Estimated by a model fitted to DFT

| compound | method | remark | work of separation W_sep [J m⁻²] |
|---|---|---|---|
| Zr(0001) on V2C(111) (ζ-Fe2N structure) | surrogate r²SCAN+rVV10 | this method has passed no lab check, and failed one on pairs that react | 4.16 |
| Al(001)/YTaO4(−111) (M′-fergusonite type) | surrogate r²SCAN+rVV10 | this method failed a lab check: a work of adhesion's change between two substrates | 0.82 |
| Pm-3m PrMg(100) on Fm-3m PtIn2(111) | surrogate r²SCAN+rVV10 | - | 2.23 |
| orthorhombic BaCl2(100) grown on matlockite-type BaHBr(001) | surrogate r²SCAN+rVV10 | - | 0.56 |
| tetragonal BaNb4O6(001) grown on cubic antiperovskite Ca3PN(100) | surrogate r²SCAN+rVV10 | this method failed a lab check: work of separation | 1.94 |
| Pnma PdSi(011) on P-3m1 CaZn2As2(0001) | surrogate r²SCAN+rVV10 | this method failed a lab check: work of separation | 1.26 |
| P63/mcm Y5Si3(10-10) on P42/mnm TaO2(100) | surrogate r²SCAN+rVV10 | - | 2.2 |
| tetragonal CoSn2(100) grown on cubic Sc3InN(111) | surrogate r²SCAN+rVV10 | - | 2.2 |
| hexagonal NiSb(10-11) grown on rhombohedral CsICl2(01-12) | surrogate r²SCAN+rVV10 | this method failed a lab check: work of separation | 1.11 |
| hexagonal ZrB2(0001) grown on orthorhombic Cu2GeTe3(101) | surrogate r²SCAN+rVV10 | - | 2.86 |
| Pm-3m Ti3AlC(100) on I-4 ZnAl2Te4(100) | surrogate r²SCAN+rVV10 | this method failed a lab check: work of separation | 1.55 |
| Fm-3m TiN(100) on Fddd TiSi2(111) | surrogate r²SCAN+rVV10 | - | 1.22 |
| tetragonal Sn(100) grown on orthorhombic SrSn(010) | surrogate r²SCAN+rVV10 | - | 0.92 |
| cubic LaPt2(111) grown on hexagonal YCu5(10-10) | surrogate r²SCAN+rVV10 | - | 2.74 |
| trigonal Ti2O(10-10) grown on cubic LaMg(111) | surrogate r²SCAN+rVV10 | - | 2.85 |
| ζ-Fe2N-type W2C(010) grown on tetragonal Mo5Si3(101) | surrogate r²SCAN+rVV10 | - | 5.33 |
| body-centered tetragonal Pa(110) grown on monoclinic CuNbO3(021) | surrogate r²SCAN+rVV10 | this method failed a lab check: work of separation | 3.48 |
| tetragonal CoGa3(111) grown on rhombohedral KYS2(10-14) | surrogate r²SCAN+rVV10 | this method failed a lab check: work of separation | 0.75 |
| Fm-3m Co2MnSi(110) on Pm-3m MgPd(110) | surrogate r²SCAN+rVV10 | - | 3.12 |
| cubic CsCl(110) grown on tetragonal CuInSe2(110) | surrogate r²SCAN+rVV10 | - | 0.36 |
| Mg(0001)/NaTaO3(120) (orthorhombic perovskite type) | surrogate r²SCAN+rVV10 | this method failed a lab check: a work of adhesion's change between two substrates | 0.9 |
| cubic HfN(100) grown on C49 ZrSi2(001) | surrogate r²SCAN+rVV10 | - | 2.14 |
| Fd-3m YRh2(110) on R3c Ag3AsSe3(11-20) | surrogate r²SCAN+rVV10 | this method failed a lab check: work of separation | 2.24 |
| rutile-type RuO2(110) grown on cubic InSb(110) | surrogate r²SCAN+rVV10 | this method failed a lab check: work of separation | 1.26 |
| Imm2 Cu2SnTe3(121) on Pm-3m Pd3Sn(111) | surrogate r²SCAN+rVV10 | - | 1.49 |
| cubic Ge(110) grown on M'-type GdTaO4(001) | surrogate r²SCAN+rVV10 | - | 0.67 |
| tetragonal Ta2Si(101) grown on monoclinic Ga2O3(100) | surrogate r²SCAN+rVV10 | this method failed a lab check: work of separation | 1.48 |
| orthorhombic V2B3(010) grown on cubic HfO2(111) | surrogate r²SCAN+rVV10 | this method failed a lab check: work of separation | 2.31 |
| hexagonal WS2(0001) grown on hexagonal GaN(0001)B | surrogate r²SCAN+rVV10 | - | 0.46 |
| rhombohedral Ni3S2(10-11) grown on tetragonal BaMoO4(001) | surrogate r²SCAN+rVV10 | this method failed a lab check: work of separation | 0.84 |
| C2/m CoGe(001) on Pnnm CuSe2(010) | surrogate r²SCAN+rVV10 | - | 2.05 |
| Fm-3m Rh(100) on Pnnm RuP2(010) | surrogate r²SCAN+rVV10 | this method failed a lab check: work of separation | 4.11 |